Values estimated by a neural network (not simulated directly)

crystal & space group & theory & result \\
\hline
Ba9Sr2Cl2F20 & P3 & ML-DFT (r2SCAN) & isochoric specific heat at 298 K 0.41 J/(g K) \\
Sr3Ag2Ru2O12 & P1 & ML-r2SCAN+U & resistivity times mean free path along best axis 97 ×10⁻¹⁶ Ω m² \\
Ta4Be6Zn2SnB2O22 & R3m & ML-DFT (r2SCAN) & Debye temperature 573 K \\
Sc2InIr & P4/mmm & ML-DFT (r2SCAN) & elastic constant (C12) 59 GPa \\